In place of calculations or measurements, all entries below give a machine-learned model's estimate of what the named method would yield. Some random noise has been added.

Note on the Se_Si substitutional defect in the interfacial region of LaGa2 (relaxed from COD 8101139)/Si(110) (remark: an idealized interface): best-site segregation energy with surrogate r²SCAN is -2.46 eV.
As for one H atom in an interstitial position located at the SiGe(001)/NiSi2 boundary (remark: an idealized interface), the segregation energy (best interface site versus semiconductor bulk, negative values favour pile-up) with surrogate r²SCAN comes out at about -1.3 eV.
System: In substituting for Si sitting between the Pd film and the SiGe(110) surface (remark: an idealized interface); functional: surrogate r²SCAN; segregation energy per dopant atom: -1.3 eV.
Surrogate r²SCAN predicts the interfacial dopant segregation energy for a single Ru interstitial placed at the ScRh-on-Si(001) interface (remark: an idealized interface) to be about -2.26 eV.
The value we adopt for the surrogate r²SCAN solute segregation energy (energy with the dopant at its preferred interface site less that with it in the semiconductor) of an interstitial Au atom at the buried interface of Ni (fcc)-covered Si(001) (remark: an idealized interface) is -3.2 eV.
The interfacial dopant segregation energy obtained with surrogate r²SCAN for an extra Ru atom between lattice sites at the buried interface of Ta-covered Ge(111) (remark: an idealized interface) is -2.6 eV.
For a system consisting of Sn on a host lattice site located at the Si(001)/Ni2In3 boundary (remark: an idealized interface), the surrogate r²SCAN dopant segregation energy (best interface site relative to the semiconductor interior, negative if the interface is preferred) is -0.7 eV.
System: substitutional Mg on the Si site at the junction of a-ErLaO3 and Si(001) (remark: an idealized interface; a learned potential made the glass); functional: surrogate r²SCAN; interfacial segregation energy: -0.8 eV.
Surrogate r²SCAN | In on the Ge sublattice at the interface of Ge(001) with an overlayer of a-Lu2O3 (remark: an idealized interface; a learned potential made the glass) | interface segregation energy (referenced to the dopant inside the semiconductor, negative if the best interface site attracts it) | -0.6 eV
The entry for an interstitial Fe atom at the interface of CaGe on Si(110) (remark: an idealized interface) records the surrogate r²SCAN interfacial segregation energy as -1.4 eV.
